Estimated by a model fitted to DFT

zincblende AsGa in F-43m, no. 216, (V_As + Fᵢ) complex / surrogate HSE / binding energy (positive if they attract) (v_As(-1) + F_i(-1) → v_As–F_i(-2)) 0.83 eV
baddeleyite-type HfO₂, (K_Hf + Sc_Hf) complex / ML-estimated HSE / binding energy (positive if they attract) (Fermi level at mid-gap) -0.42 eV
C in Fd-3m, no. 227, (P_C + Feᵢ) complex / ML-HSE (remark: shallow levels aren't counted) / transition level above valence band (0/-1) 4.21 eV
zincblende Si₀.₅Ge₀.₅ in F-43m, no. 216, (O_Ge + V_Ge) complex, modeled as an ordered alloy / estimated HSE / binding energy (positive if they attract) (O_Ge(0) + v_Ge(0) → O_Ge–v_Ge(0)) 1.8 eV
rutile O₂Sn, (Br_O + F_O) complex / ML-predicted HSE / binding energy (positive if they attract) (between neutral defects) -0.16 eV
wurtzite OZn, (Y_Zn + V_O) complex / estimated HSE / binding energy (positive if they attract) (Y_Zn(+1) + v_O(+2) → Y_Zn–v_O(+3)) -1.09 eV
zircon-type HfO₄Si in I4₁/amd, no. 141, diffusion of the I_O-V_O complex, q = +1 / ML-predicted r²SCAN / migration barrier 4.19 eV
alpha-GaN, (W_Ga + Liᵢ) complex / ML-predicted HSE / binding energy (positive if they attract) (W_Ga(0) + Li_i(+1) + e⁻ → W_Ga–Li_i(0)) 0.5 eV